Predictions of a model fitted to DFT for known or invented materials

[ML-r2SCAN] Sc4NiAu4 (P-3m1): lowest free-carrier plasma energy = 3.61 eV
[ML-r2SCAN] Pd3FeBa6 (P21/c): lowest free-carrier plasma energy = 1.17 eV
[ML-r2SCAN] ZrHf2Cr4As4 (Pm): lowest free-carrier plasma energy = 1.19 eV
[ML-r2SCAN] ordered Zr2Sn0.5Si0.5C (P-3m1): lowest free-carrier plasma energy = 2.77 eV
[ML-r2SCAN] IrZrSc3 (C2/m): lowest free-carrier plasma energy = 1.79 eV
[ML-r2SCAN] Cu4O (P41212): lowest free-carrier plasma energy = 1.40 eV
[ML-r2SCAN] Pt24Pd2ZnCa6Sr3 (R3m): lowest free-carrier plasma energy = 2.61 eV
[ML-r2SCAN] Nb3Si6Ge4Sb2W5 (P-3): lowest free-carrier plasma energy = 1.53 eV
[ML-r2SCAN] AlCa4Si8 (Pmm2): lowest free-carrier plasma energy = 1.67 eV
[ML-r2SCAN+rVV10] WZr3Se4N2 (R-3m): lowest free-carrier plasma energy = 0.77 eV
[ML-r2SCAN+rVV10] Sr2CaZnN (P4/mmm): lowest free-carrier plasma energy = 1.86 eV
[ML-r2SCAN] Zn6RhMn (P4/mmm): lowest free-carrier plasma energy = 4.92 eV
[ML-r2SCAN] Cr2MgY (P4/mmm): lowest free-carrier plasma energy = 2.35 eV
[ML-r2SCAN] Fe3SiPd12 (Cmcm): lowest free-carrier plasma energy = 3.32 eV
[ML-r2SCAN] Pd2NiIr3As4 (P-4m2): lowest free-carrier plasma energy = 3.03 eV
[ML-r2SCAN+rVV10] InSn3Bi (P21/m): lowest free-carrier plasma energy = 4.53 eV
[ML-r2SCAN] ZnRuBaP (P4/nmm): lowest free-carrier plasma energy = 1.62 eV
[ML-r2SCAN+rVV10] Zr4BiAsTe2 (P2/m): lowest free-carrier plasma energy = 2.26 eV
[ML-r2SCAN] Mg2GaGe2 (Immm): lowest free-carrier plasma energy = 4.75 eV
[ML-r2SCAN+rVV10] AgSn2SiAs4 (I-42m): lowest free-carrier plasma energy = 2.81 eV
[ML-r2SCAN] Zn6Cu6Zr (P42/mcm): lowest free-carrier plasma energy = 4.18 eV
[ML-r2SCAN] Ag2NiNb5P4 (Pc): lowest free-carrier plasma energy = 1.69 eV
[ML-r2SCAN+rVV10] LiCaS4 (C2/c): lowest free-carrier plasma energy = 0.45 eV
[ML-r2SCAN] TePd7Au7 (P4bm): lowest free-carrier plasma energy = 3.41 eV
[ML-r2SCAN] Ca2AlPt7Ge3 (R3m): lowest free-carrier plasma energy = 1.91 eV
[ML-r2SCAN] Ba3V4Zn2 (C2/m): lowest free-carrier plasma energy = 0.97 eV
[ML-r2SCAN] Cr5FeIr2Au4 (R3): lowest free-carrier plasma energy = 1.71 eV
[ML-r2SCAN+rVV10] HLa2YSb4 (P2/m): lowest free-carrier plasma energy = 1.57 eV
[ML-r2SCAN] ScMnGa2 (Cmcm): lowest free-carrier plasma energy = 3.37 eV
[ML-r2SCAN] CdLa2P4 (P-4m2): lowest free-carrier plasma energy = 0.67 eV
[ML-r2SCAN] Ag2SbAl3 (Immm): lowest free-carrier plasma energy = 4.77 eV
[ML-r2SCAN] Ta3Nb2Fe3 (P63/mcm): lowest free-carrier plasma energy = 2.03 eV